Machine-learning estimates for real and hypothetical materials

Within ML-HSE06, a boron atom occupying a tungsten lattice site (B(W)) in Ba2WO4 (C2/c) (remark: further charges may be stable) is found to have an acceptor ionization energy (0/-1) of 0.6 eV.

RuAl(110)/Ti-terminated orthorhombic perovskite-type CaTiO3(010) was studied in ML-r²SCAN+rVV10 (remark: this method failed a lab check), where its interfacial work of separation equals 1.6 J m⁻².

Ga on S's site in GeSeS (C2) was studied in ML-DD-RSH-CAM (remark: further charges may be stable), where its acceptor ionization energy (0/-1) equals 2.0 eV.

Pu2Cu2ReI4Cl8 (R-3) was studied in ML-HSE06, where its estimated E_gap equals 1.2 eV.

a (321)-oriented Cr3Al2C surface (P4_132) was studied in ML-r²SCAN+rVV10, where its surface energy σ equals 2.4 J m⁻².

Within ML-HSE06 with spin–orbit coupling, the Ge/AlP0.125As0.875 heterojunction on a (001) GaAs substrate (remark: this method failed a lab check) is found to have a hole barrier from Ge into AlAs0.875P0.125 of 1.3 eV.

Within ML-r²SCAN, VMn5Ga2 (I4/mmm) is found to have an estimated E_gap of 0.0 eV.

Within ML-r²SCAN with hybrid band edges, an a-Ho0.9Ca0.1O1.45/4H-SiC stack (remark: a learned potential made the glass; this method failed a lab check; 4f levels left out) is found to have an electron barrier height of -0.3 eV.

K5La3Si3Ge2Bi2Se20 (P2_1) was studied in ML-r²SCAN and r²SCAN+rVV10, where its static relative permittivity equals 14.

a (100)-oriented barium zincate surface (Pnma) (from the bulk band edges) was studied in ML-r²SCAN, where its IP equals 4.4 eV.

Within ML-r²SCAN, Ce2Zr6Zn8In5 (Cmmm) is found to have a bulk modulus of 89 GPa.

The (102) surface of CaY2Ge2 (I4/mmm) was studied in ML-r²SCAN+rVV10, where its vacuum work function equals 3.2 eV.